formula  space group  case  theory  remark  result
monoclinic Ni<sub>3</sub>GeP<sub>3</sub>  C2/m  -  ML-HSE06  -  predicted band gap 0.00 eV
Li24Ti4Mo3ReAs32  I-42m  -  ML-r²SCAN  -  shear modulus 22.4 GPa
rhombohedral MnCuOSe  R3m  -  ML-HSE06  -  predicted band gap 0.00 eV
CdZn2Se3  Cc  Pb on Se's site  an ML model of the study of a defect (r²SCAN+rVV10, against HSE06's band edges, with one trapped carrier's self-interaction removed)  further charges may be stable  defect's formation energy in mid-gap, under the growth that favours it 2.46 eV
monoclinic Sr<sub>12</sub>As<sub>2</sub>P<sub>3</sub>N<sub>3</sub>  C2/m  -  ML-r²SCAN and r²SCAN+rVV10  -  static dielectric constant 23.9
Zn(0001) on N-ended Ta2N(−12−11) (ε-Fe2N structure)  -  -  ML-r²SCAN+rVV10  this method failed a lab check  work of separation 2.10 J/m²
Ba6In3Fe2BiO15  P63mc  at 300 K  ML-r²SCAN  -  isotopically pure lattice thermal conductivity 1.41 W/(m K)
amorphous Ta32Sn31In26Si11 oxide  -  -  ML-r²SCAN+rVV10  a learned potential made the glass  formation energy -2.35 eV/atom